Surrogate-model predictions

{"compound": "wurtzite AlN", "space_group": "P63mc", "system": "substitutional Mn on the Al site complexed with substitutional Mn on the Al site", "method": "ML-predicted HSE06 hybrid DFT", "binding energy (energy released on pairing) for Mn_Al[1+] + Mn_Al[1+] ⇌ (Mn_Al–Mn_Al)[2+] [eV]": -0.12}
{"compound": "ZB GaAs", "system": "substitutional C on the As site complexed with substitutional In on the Ga site", "method": "estimated HSE06 hybrid DFT", "binding energy (energy released on pairing) for C_As[1-] + In_Ga[0] ⇌ (C_As–In_Ga)[1-] [eV]": 0.07}
{"compound": "α-quartz GeO2", "system": "substitutional F on the O site complexed with the Cr interstitial", "method": "estimated HSE06 hybrid DFT", "binding energy (energy released on pairing) for F_O[1+] + Cr_i[2+] ⇌ (F_O–Cr_i)[3+] [eV]": -1.15}
{"compound": "bixbyite In2O3", "system": "substitutional Be on the In site complexed with substitutional W on the In site", "method": "ML-predicted HSE06 hybrid DFT", "binding energy (energy released on pairing) for Be_In[1-] + W_In[3+] ⇌ (Be_In–W_In)[2+] [eV]": 1.45}